Estimated by a model fitted to DFT

Q: What does ML-r2SCAN+rVV10 give for an orthorhombic PdP2O6(210)/tetragonal La2O2Te(102) junction?
A: The ideal work of separation is 1.3 J m⁻².

Task: estimate the ML-r2SCAN+rVV10 result for P-43m Cu3TaSe4(110) on F-43m BeTe(110).
Answer: ideal work of separation 0.6 J m⁻²

Task: estimate the ML-r2SCAN+rVV10 result for a tetragonal Cr5B3(001)/cubic ScPt3(100) junction.
Answer: ideal work of separation 5.5 J m⁻²

Task: estimate the ML-r2SCAN+rVV10 result for Fm-3m Co(100) on P-31m BaSb2O6(10-11) (remark: this method failed a lab check: work of separation).
Answer: ideal work of separation 1.8 J m⁻²

Task: estimate the ML-r2SCAN+rVV10 result for a hexagonal NbAu2(11-20)/1T-PtTe2(0001) junction.
Answer: ideal work of separation 1.6 J m⁻²

Task: estimate the ML-r2SCAN+rVV10 result for a hexagonal Tm(0001)/CsCl-type NdZn(100) junction.
Answer: ideal work of separation 2.5 J m⁻²

Q: What does ML-r2SCAN+rVV10 give for a hexagonal WC(10-10)/hexagonal Mo2GaC(10-12) junction?
A: The ideal work of separation is 4 J m⁻².

Q: What does ML-r2SCAN+rVV10 give for P4/nmm TaMoN(001) on Fm-3m YH2(111)?
A: The ideal work of separation is 2 J m⁻².

Q: What does ML-r2SCAN+rVV10 give for a CrB-type NiB(111)/L21 Co2FeAl(100) junction?
A: The ideal work of separation is 4.7 J m⁻².

Q: What does ML-r2SCAN+rVV10 give for Fd-3m ScNi2(100) on Fm-3m CaO(100) (remark: this method failed a lab check: work of separation)?
A: The ideal work of separation is 2 J m⁻².

Task: estimate the ML-r2SCAN+rVV10 result for the BaO-ended cubic perovskite-type BaZrO3(001)/RuAl(110) interface (remark: this method failed a lab check: a work of adhesion's change between two substrates).
Answer: ideal work of separation 1 J m⁻²

Q: What does ML-r2SCAN+rVV10 give for Cmcm V2B3(111) on Pm-3m NiAl(110)?
A: The ideal work of separation is 3.2 J m⁻².

Q: What does ML-r2SCAN+rVV10 give for the rock salt-type KBr(110)/TiAl(101) interface (remark: this method failed a lab check: a work of adhesion's change between two substrates)?
A: The ideal work of separation is 0.4 J m⁻².

Task: estimate the ML-r2SCAN+rVV10 result for a β-Mo2N(001)/cubic BaO(100) junction (remark: this method failed a lab check: work of separation).
Answer: ideal work of separation 1.1 J m⁻²

Task: estimate the ML-r2SCAN+rVV10 result for a hexagonal Zr5Al3C(10-10)/hexagonal La(0001) junction.
Answer: ideal work of separation 2.4 J m⁻²

Task: estimate the ML-r2SCAN+rVV10 result for a rhombohedral KPrO2(10-14)/tetragonal ZrO2(100) junction.
Answer: ideal work of separation 1.5 J m⁻²

Q: What does ML-r2SCAN+rVV10 give for a cubic YZn(100)/monoclinic MoO2(100) junction?
A: The ideal work of separation is 3.1 J m⁻².

Task: estimate the ML-r2SCAN+rVV10 result for a tetragonal YSi2(001)/tetragonal InGaP2(112) [zincblende (110)] junction (remark: this method failed a lab check: work of separation).
Answer: ideal work of separation 0.9 J m⁻²

Q: What does ML-r2SCAN+rVV10 give for a Heusler Co2MnGe(111)/trigonal La2O2S(0001) junction (remark: this method failed a lab check: work of separation)?
A: The ideal work of separation is 2.3 J m⁻².

Task: estimate the ML-r2SCAN+rVV10 result for a hexagonal TaB2(10-11)/monoclinic ZnWO4(010) junction (remark: this method failed a lab check: work of separation).
Answer: ideal work of separation 0.8 J m⁻²

Task: estimate the ML-r2SCAN+rVV10 result for a cubic Sc3InN(100)/rhombohedral Ni3C(10-14) junction.
Answer: ideal work of separation 3.7 J m⁻²

Task: estimate the ML-r2SCAN+rVV10 result for a rock-salt KI(110)/monoclinic BaBiO3(111) junction.
Answer: ideal work of separation 0.4 J m⁻²

Task: estimate the ML-r2SCAN+rVV10 result for Pm-3m HoHg(100) on Pm-3n Nb3Sn(110).
Answer: ideal work of separation 3.4 J m⁻²

Q: What does ML-r2SCAN+rVV10 give for a bcc W(110)/orthorhombic SrNbO3(100) junction?
A: The ideal work of separation is 2.7 J m⁻².